These calculated values have been blurred a little, so none is exact

crystal	symmetry	case	theory	(+/-) thermodynamic transition level above the valence band edge [eV]
monoclinic HfO2	P21/c	Sn on Hf's site next to interstitial Cu	approximate HSE06	3.84